Machine-learning estimates, not calculations

ML-estimated r2SCAN+rVV10 run on cubic Fe (100)/tetragonal Ta3B2 (111) finished: work per unit area to separate the interface into two free surfaces = 4.39 J/m²
ML-estimated r2SCAN+rVV10 run on rhombohedral CaCN2 (01-12)/cubic BeSe (110) finished: work per unit area to separate the interface into two free surfaces = 1.39 J/m²
ML-estimated r2SCAN+rVV10 run on tetragonal Hf3Te2 (001)/monoclinic As2Te3 (201) (remark: this method failed a lab check: work of separation) finished: work per unit area to separate the interface into two free surfaces = 0.26 J/m²
ML-estimated r2SCAN+rVV10 run on tetragonal CoSn2 (100)/tetragonal ZnCN2 (110) (remark: this method failed a lab check: work of separation) finished: work per unit area to separate the interface into two free surfaces = 0.51 J/m²
ML-estimated r2SCAN+rVV10 run on Al3Sc (111)/B-terminated YB2 (0001) (remark: this method has passed no lab check, and failed one on pairs that react) finished: reversible work per unit area to separate the interface into two free surfaces = 4.34 J/m²
ML-estimated r2SCAN+rVV10 run on hexagonal Zr5Si3 (10-10)/orthorhombic Bi2GeO5 (110) (remark: this method failed a lab check: work of separation) finished: work per unit area to separate the interface into two free surfaces = 3.48 J/m²
ML-estimated r2SCAN+rVV10 run on tetragonal Ni2B (110)/cubic Laves phase PrPt2 (111) finished: work per unit area to separate the interface into two free surfaces = 3.58 J/m²
ML-estimated r2SCAN+rVV10 run on hexagonal Re (10-10)/tetragonal GeO2 (100) (remark: this method failed a lab check: work of separation) finished: work per unit area to separate the interface into two free surfaces = 3.48 J/m²
ML-estimated r2SCAN+rVV10 run on rhombohedral HgIn (10-14)/1T'-MoTe2 (001) finished: work per unit area to separate the interface into two free surfaces = 0.62 J/m²
ML-estimated r2SCAN+rVV10 run on L12 ThRh3 (111)/rhombohedral AlF3 (0001) (remark: this method failed a lab check: work of separation) finished: work per unit area to separate the interface into two free surfaces = 1.3 J/m²
ML-estimated r2SCAN+rVV10 run on rock-salt ThSe (100)/hexagonal AlB2 (10-12) finished: work per unit area to separate the interface into two free surfaces = 2.46 J/m²
ML-estimated r2SCAN+rVV10 run on rock-salt ThSe (100)/hexagonal WN (0001) finished: work per unit area to separate the interface into two free surfaces = 4.58 J/m²
ML-estimated r2SCAN+rVV10 run on cubic La (110)/monoclinic ScTaO4 (010) (remark: this method failed a lab check: work of separation) finished: work per unit area to separate the interface into two free surfaces = 1.36 J/m²
ML-estimated r2SCAN+rVV10 run on orthorhombic ZrSi (001)/monoclinic Ag2ZnSiO4 (010) (remark: this method failed a lab check: work of separation) finished: work per unit area to separate the interface into two free surfaces = 2.17 J/m²
ML-estimated r2SCAN+rVV10 run on Pmmn TaNi3(001) on Pm-3m BaMoO3(111) finished: work per unit area to separate the interface into two free surfaces = 3.23 J/m²
ML-estimated r2SCAN+rVV10 run on Fd-3m HfMo2(110) on Fm-3m Cs2ZrCl6(110) (remark: this method failed a lab check: work of separation) finished: work per unit area to separate the interface into two free surfaces = 0.92 J/m²
ML-estimated r2SCAN+rVV10 run on tetragonal Ta3B2 (100)/orthorhombic BaPd (010) finished: work per unit area to separate the interface into two free surfaces = 2.35 J/m²
ML-estimated r2SCAN+rVV10 run on trigonal CaMg2As2 (10-11)/orthorhombic Ca2SiO4 (100) finished: work per unit area to separate the interface into two free surfaces = 1 J/m²
ML-estimated r2SCAN+rVV10 run on rhombohedral SbI3 (01-12)/hexagonal MgTe (11-20) finished: work per unit area to separate the interface into two free surfaces = 0.39 J/m²
ML-estimated r2SCAN+rVV10 run on tetragonal Sr2Nb5O9 (001)/cubic CaSe (100) (remark: this method failed a lab check: work of separation) finished: work per unit area to separate the interface into two free surfaces = 1.5 J/m²
ML-estimated r2SCAN+rVV10 run on Ba (110)/4H-type SiC (11−20) (remark: this method failed its lab check) finished: reversible work per unit area to separate the interface into two free surfaces = 1.9 J/m²
ML-estimated r2SCAN+rVV10 run on Cmc21 Ca3Ti2O7(110) on R-3 NaBiO3(0001) finished: work per unit area to separate the interface into two free surfaces = 0.68 J/m²
ML-estimated r2SCAN+rVV10 run on cubic ZnAl2O4 (100)/tetragonal BaMoO4 (001) finished: work per unit area to separate the interface into two free surfaces = 1.92 J/m²
ML-estimated r2SCAN+rVV10 run on P-421m AgYTe2(001) on P41212 SiO2(001) finished: work per unit area to separate the interface into two free surfaces = 1.56 J/m²
ML-estimated r2SCAN+rVV10 run on C2/m Ni3Sn4(20-1) on I4/mmm La2O2Te(101) (remark: this method failed a lab check: work of separation) finished: work per unit area to separate the interface into two free surfaces = 0.99 J/m²
ML-estimated r2SCAN+rVV10 run on WC-type MoP (10-11)/hcp Tl (0001) finished: work per unit area to separate the interface into two free surfaces = 1.88 J/m²
ML-estimated r2SCAN+rVV10 run on WC-type MoP (0001)/cubic BaO (100) (remark: this method failed a lab check: work of separation) finished: work per unit area to separate the interface into two free surfaces = 1.4 J/m²
ML-estimated r2SCAN+rVV10 run on Ta(110) on Sn-ended Zr2SnC(0001) (211 MAX structure) (remark: this method has passed no lab check, and failed one on pairs that react) finished: reversible work per unit area to separate the interface into two free surfaces = 3.67 J/m²
ML-estimated r2SCAN+rVV10 run on fcc Pd (100)/tetragonal Ni3P (101) finished: work per unit area to separate the interface into two free surfaces = 3.62 J/m²
ML-estimated r2SCAN+rVV10 run on hexagonal LiPd (10-10)/fcc Pt (100) finished: work per unit area to separate the interface into two free surfaces = 3.89 J/m²
ML-estimated r2SCAN+rVV10 run on I4/mmm TiAl3(001) on F-43m AlSb(100) (remark: this method failed a lab check: work of separation) finished: work per unit area to separate the interface into two free surfaces = 2.16 J/m²
ML-estimated r2SCAN+rVV10 run on Pm-3m SmRh(100) on Fm-3m Ni(111) finished: work per unit area to separate the interface into two free surfaces = 3.9 J/m²